These calculated values have been blurred a little, so none is exact

approximate HSE06 hybrid DFT predicts that the Mg_Hf defect in monoclinic HfO2 (P21/c) (remark: the host may rearrange around Mg_Hf(+1)) has a trap level Et − Ev (+/0) of 1.33 eV.

approximate HSE06 hybrid DFT predicts that the (As_N–Mn_Ga) defect complex in GaN has a pair binding energy (positive means attraction) for As_N^{×} + Mn_Ga^{•} ⇌ (As_N-Mn_Ga)^{•} of 1.47 eV.

approximate HSE06 hybrid DFT gives the (Li_Zn–N_O) defect complex in InGaZnO4 (P2/m) (compositionally ordered alloy) (remark: N_O(+4) may not be converged) a pair binding energy (positive means attraction) for Li_Zn′ + N_O^{••••} ⇌ (Li_Zn-N_O)^{•••} of 0.91 eV.

approximate HSE06 hybrid DFT gives the (B_Si–v_N) defect complex in beta-Si3N4 a pair binding energy (positive means attraction) for neutral defects of 4.8 eV.

approximate HSE06 hybrid DFT predicts that the (S_As–S_As) defect complex in CuAu-I ordered InGaAs2 (P-4m2) (compositionally ordered alloy) has a pair binding energy (positive means attraction) for p-type limit, EF = Ev of -0.23 eV.

approximate HSE06 hybrid DFT predicts that the (Sc_Si–v_C) defect complex in 4H-SiC has a trap depth Ec − Et (0/-) of 1.06 eV.

approximate HSE06 hybrid DFT predicts that the (Be_In–N_P) defect complex in InP has a pair binding energy (positive means attraction) for Be_In′ + N_P^{×} ⇌ (Be_In-N_P)′ of 0.16 eV.

approximate r2SCAN meta-GGA predicts that Li_i migration in ZnO (q=+1) has an E_mig along [0 0 1] of 1.23 eV.

approximate HSE06 hybrid DFT predicts that C on O's site next to interstitial H in monoclinic ZrO2 (P21/c) has a pair binding energy (positive means attraction) for C_O^{••} + H_i^{•} ⇌ (C_O-H_i)^{•••} of 0.65 eV.

approximate HSE06 hybrid DFT predicts that N on O's site next to Sn on Si's site in alpha-quartz SiO2 (P3221) (remark: the host may rearrange around N_O–Sn_Si(+3); N_O–Sn_Si(+3) may not be converged) has a pair binding energy (positive means attraction) for N_O^{•} + Sn_Si^{×} + 2 h⁺ ⇌ (N_O-Sn_Si)^{•••} of 1.24 eV.

approximate HSE06 hybrid DFT gives N on O's site next to a vacancy of O in HfSiO4 (I41/amd) a pair binding energy (positive means attraction) for neutral defects of 0.89 eV.

approximate HSE06 hybrid DFT gives the (Ga_In–Ga_In) defect complex in bixbyite In2O3 (Ia-3) a pair binding energy (positive means attraction) for Fermi level at the host's own trapped hole's level of 0.27 eV.

approximate HSE06 hybrid DFT predicts that the (B_Si–Mn_i) defect complex in Si has a pair binding energy (positive means attraction) for B_Si′ + Mn_i^{••} ⇌ (B_Si-Mn_i)^{•} of 1.15 eV.

approximate HSE06 hybrid DFT predicts that the (v_Ga–H_i) defect complex in GaP (remark: v_Ga can rearrange into a lower defect) has a pair binding energy (positive means attraction) for neutral defects of 3.58 eV.

approximate HSE06 hybrid DFT gives Cr migration by the interstitial mechanism in Ge (Fd-3m) (diamond-cubic, charge +1, unpaired electrons: 5) a barrier to long-range migration in three dimensions of 0.67 eV.

approximate HSE06 hybrid DFT gives the (Be_C–v_C) defect complex in diamond (C) a trap level Et − Ev (-/2-) of 2.73 eV.

approximate HSE06 hybrid DFT gives Be on Ga's site next to In on Ga's site in zinc-blende GaAs (F-43m) a pair binding energy (positive means attraction) for p-type limit, EF = Ev of 0.17 eV.

approximate HSE06 hybrid DFT predicts that the (Cl_S–v_S) defect complex in 2H-WS2 (P63/mmc) has a pair binding energy (positive means attraction) for p-type limit, EF = Ev of 0.1 eV.

approximate HSE06 hybrid DFT gives the (Al_Y–v_Y) defect complex in cubic Y2O3 (Ia-3) a pair binding energy (positive means attraction) for EF = Ev + Eg/2 of 0.54 eV.

approximate HSE06 hybrid DFT gives the (Al_Ga–Mg_Ga) defect complex in monoclinic Ga2O3 a trap level Et − Ev (0/-) of 0.52 eV.

approximate HSE06 hybrid DFT predicts that As on B's site next to Si on B's site in cubic BAs (F-43m) has a trap level Et − Ev (0/-) of 1.7 eV.

approximate r2SCAN meta-GGA gives N migration by the vacancy mechanism in Sc2O3 (Ia-3) (bixbyite, on O's site, paired with a vacancy of O, charge +1) a barrier to long-range migration in three dimensions of 1.44 eV.

approximate HSE06 hybrid DFT predicts that the (P_Si–F_i) defect complex in zinc-blende SiGe (F-43m) (compositionally ordered alloy) (remark: P_Si(+1) can rearrange into a lower defect; F_i can rearrange into a lower defect) has a pair binding energy (positive means attraction) for P_Si^{•} + F_i′ ⇌ (P_Si-F_i)^{×} of 0.59 eV.

approximate HSE06 hybrid DFT gives the v_Ge defect in rutile GeO2 (remark: the host may rearrange around v_Ge(-1); v_Ge can rearrange into a lower defect) a trap level Et − Ev (-/2-) of 1.72 eV.